Estimates, from a fitted model

ML-estimated coefficient of thermal conductivity (LiBiSe2): 0.52 W/(m K)